* AlCuLi2 in No. 216: ML-DFT (r2SCAN) ħω_p (r²SCAN) 8.00 eV
* Y3Sc3Si4Sb4Ir4 in No. 149: ML-DFT (r2SCAN) plasma energy ħω_p 2.23 eV
* Mg6PdLa2 in No. 191: ML-DFT (r2SCAN) plasma energy ħω_p 3.64 eV
* RhFe14Mn in No. 87: ML-DFT (r2SCAN) plasma energy ħω_p 4.70 eV
* Fe2BMo2C in No. 51: ML-DFT (r2SCAN) plasma energy ħω_p 2.69 eV
* Pt3CeBa3 in No. 146: ML-DFT (r2SCAN) plasma energy ħω_p 1.74 eV
* Ni4SiW4 in No. 139: ML-DFT (r2SCAN) plasma energy ħω_p 3.69 eV
* Rh15ScMg3La4 in No. 25: ML-DFT (r2SCAN) plasma energy ħω_p 2.87 eV
* AgPd2La in No. 59: ML-DFT (r2SCAN) plasma energy ħω_p 4.00 eV
* V5Ge2B in I4/mcm: ML-DFT (r2SCAN) plasma energy ħω_p 2.45 eV
* Pt2YGeSi in No. 129: ML-DFT (r2SCAN) plasma energy ħω_p 4.92 eV
* Ir3GaO8 in No. 71: ML-DFT (r2SCAN) plasma energy ħω_p 2.05 eV
* Zn7Ga2MoRu2 in P-3m1: ML-DFT (r2SCAN) plasma energy ħω_p 3.59 eV
* Cr18V2Ta7Ti3 in No. 35: ML-DFT (r2SCAN) plasma energy ħω_p 3.77 eV
* PtRuTa2 in No. 123: ML-DFT (r2SCAN) plasma energy ħω_p 6.69 eV
* IrRhLa2 in No. 11: ML-DFT (r2SCAN) plasma energy ħω_p 2.55 eV